Machine-learning estimates (not simulated directly)

We ran ML-r2SCAN on BiCoNi$_6$ (C2/m) and found that its bare plasma frequency ω$_{pl}$ is 3.75 eV.

When RhGe$_2$ (P$\bar{6}$m2) is calculated with ML-r2SCAN, the bare plasma frequency ω$_{pl}$ is 5.77 eV.

We ran ML-r2SCAN on Zr$_3$PdGa$_4$ (P3m1) and found that its bare plasma frequency ω$_{pl}$ is 2.40 eV.

When PdPt2Te4 (C2/m) is calculated with ML-r2SCAN, the bare plasma frequency ω$_{pl}$ is 4.00 eV.